ML estimates for materials that may not exist (not first-principles results).

* CuCdAlTe3 (Pmna): ML-DFT (r2SCAN) mean linear thermal expansion at 300 K 8.9 ppm/K
* Y2ZnIn (#123), (111) slab: ML-r2SCAN+rVV10 surface energy 1.29 J/m2
* B in Ni at 600 K: ML-DFT (r2SCAN) free energy of segregation to grain boundaries -1.62 eV
* ErCuSe2 (#156), Cu vacancy defect (Vac_Cu): ML-hybrid DFT (HSE06) (remark: further charges may be stable; 4f levels left out) transition level above valence band (0/-1) 0.01 eV